{"compound": "monoclinic Ga2S3 (gallium sesquisulfide)", "space_group": "Cm, #8", "method": "ML-r²SCAN+rVV10 and r²SCAN", "effective longitudinal optical phonon frequency [meV]": 33.5}
{"compound": "orthorhombic GdTiNbO6 (gadolinium titanium niobate)", "space_group": "Pna21, #33", "method": "ML-r2SCAN", "effective longitudinal optical phonon frequency [meV]": 80.6}
{"compound": "Ba6Ti2Si3Ru4Pb3O27", "space_group": "Cm", "method": "ML-r2SCAN", "effective longitudinal optical phonon frequency [meV]": 45.3}
{"compound": "rhombohedral TlNaV2O6", "space_group": "R-3, #148", "method": "ML-r2SCAN", "effective longitudinal optical phonon frequency [meV]": 37.0}
{"compound": "orthorhombic BaB4S7", "space_group": "Pnma, #62", "method": "ML-r2SCAN", "effective longitudinal optical phonon frequency [meV]": 33.4}
{"compound": "triclinic Cd4SeSO2", "space_group": "P-1, #2", "method": "ML-r2SCAN", "effective longitudinal optical phonon frequency [meV]": 35.8}
{"compound": "rhombohedral Sr2LaTaO6", "space_group": "R-3, #148", "method": "ML-r2SCAN", "effective longitudinal optical phonon frequency [meV]": 64.5}
{"compound": "AlF3", "space_group": "P-4c2", "method": "ML-r2SCAN", "effective longitudinal optical phonon frequency [meV]": 85.2}
{"compound": "triclinic Ge5B11", "space_group": "P1, #1", "method": "ML-r2SCAN", "effective longitudinal optical phonon frequency [meV]": 46.3}
{"compound": "orthorhombic La(SeO3)Cl", "space_group": "Pnma, #62", "method": "ML-r2SCAN", "effective longitudinal optical phonon frequency [meV]": 39.6}
{"compound": "tetragonal CdInGaTe4", "space_group": "I-4, #82", "method": "ML-r²SCAN+rVV10 and r²SCAN", "effective longitudinal optical phonon frequency [meV]": 20.0}
{"compound": "rhombohedral ZnPtO3", "space_group": "R3c, #161", "method": "ML-r2SCAN", "effective longitudinal optical phonon frequency [meV]": 50.2}
{"compound": "rhombohedral Cs2KGaF6", "space_group": "R-3m, #166", "method": "ML-r2SCAN", "effective longitudinal optical phonon frequency [meV]": 30.1}
{"compound": "triclinic CsScHBP2O9", "space_group": "P-1, #2", "method": "ML-r2SCAN", "effective longitudinal optical phonon frequency [meV]": 62.8}
{"compound": "rhombohedral Ba2NBr", "space_group": "R-3m, #166", "method": "ML-r²SCAN+rVV10 and r²SCAN", "effective longitudinal optical phonon frequency [meV]": 35.5}
{"compound": "monoclinic Ca2Pd(AsO4)2", "space_group": "C2/m, #12", "method": "ML-r2SCAN", "effective longitudinal optical phonon frequency [meV]": 46.7}
{"compound": "triclinic RaBi2B4O10", "space_group": "P-1, #2", "method": "ML-r2SCAN", "effective longitudinal optical phonon frequency [meV]": 46.2}
{"compound": "hexagonal Sr4Sb2O9", "space_group": "P63/m, #176", "method": "ML-r2SCAN", "effective longitudinal optical phonon frequency [meV]": 50.4}
{"compound": "Rb2Mo2O7", "space_group": "P-1", "method": "ML-r2SCAN", "effective longitudinal optical phonon frequency [meV]": 35.7}
{"compound": "Sr3PtS4O14", "space_group": "P-1", "method": "ML-r2SCAN", "effective longitudinal optical phonon frequency [meV]": 38.7}
{"compound": "monoclinic CuBiRhCl4F3", "space_group": "Pm, #6", "method": "ML-r2SCAN", "effective longitudinal optical phonon frequency [meV]": 23.7}
{"compound": "tetragonal LaPuO2Br2", "space_group": "P4mm, #99", "method": "ML-r2SCAN", "effective longitudinal optical phonon frequency [meV]": 34.4}
{"compound": "CaAlH5", "space_group": "Pbcm", "method": "ML-r2SCAN", "effective longitudinal optical phonon frequency [meV]": 102.9}
{"compound": "LiSbTeO6", "space_group": "C2", "method": "ML-r2SCAN", "effective longitudinal optical phonon frequency [meV]": 66.1}